| crystal | space group | system | theory | remark | result |
|---|---|---|---|---|---|
| tetragonal Ti₂Rh₃ | No. 139 | interchange of one Rh atom and one Ti atom, charge: 0 | ML-DFT-r2SCAN | - | energy to exchange two nearby atoms 1.63 eV |
| cubic BaF₂(110) on cubic Rb₂O(111) | - | - | ML-r2SCAN+rVV10 | this method failed a lab check | work of separation 0.51 J/m² |
| trigonal Zn₇In₂Te₉ | No. 156 | - | ML-DFT-r2SCAN | - | formation energy -0.50 eV per atom |
| amorphous Sn57Zr27Fe16 oxide | - | - | ML-r2SCAN with HSE06's shift | a learned potential made the glass; this method failed a lab check | estimated Tauc gap 3.35 eV |